These calculated values have been blurred a little, so none is exact.

With exchange and correlation described by approximate r2SCAN, the E_m (3D) for vacancy-assisted diffusion of substitutional F on O sites in magnesium oxide (MgO) (charge state +3) (remark: The guest and the vacancy have formal charges of one sign, so they may repel, and be kept together only by the definition) is 2.19 eV.
Approximate HSE06 puts the pair binding energy (neutral pair from neutral constituents, positive = bound) for Mg at the Ga position complexed with O at the P position (Mg_Ga–O_P) in gallium phosphide (GaP) at 2.79 eV.
Modelling the hexagonal BN(0001)/Ga4GeO8(20-1) interface with approximate r2SCAN+rVV10, one finds that the separation work is about 0.03 J/m^2.
Our approximate r2SCAN estimate of the upper bound on the 3D migration barrier for Cr migration by the interstitial mechanism in GeO2 (P3121, α-quartz, charge +2, unpaired electrons: 4) is 1.41 eV.
For a (20-21) grain boundary in ruthenium with interstitial oxygen at both site 1 and site 3, the approximate r2SCAN (Ansatz, on a learned potential's structure, coarse mesh) segregation energy per defect is about -1.18 eV.
[approximate r2SCAN] The vacancy formation energy for vacancy-assisted diffusion of substitutional Ru on Ag sites in silver (Ag) is about 1.05 eV.
Method: approximate r2SCAN; property: E_m (3D); structure: He diffusing interstitially in gold (Au) (remark: The final single points moved r2SCAN's barrier by -0.08 eV, so it depends on the k-points, or on which electronic state a run finds); value: 0.06 eV.
Turning to C at the B position complexed with a vacancy on the B sublattice (C_B–V_B) in c-boron nitride, the approximate HSE06 E_c − ε(1-/2-) amounts to about 2.9 eV.
Estimated pair binding energy (Fermi level at the conduction band minimum, positive = bound) for Zr at the Y position complexed with a H interstitial (Zr_Y–H_i) in cubic yttria (Ia-3) (approximate HSE06): -0.16 eV.
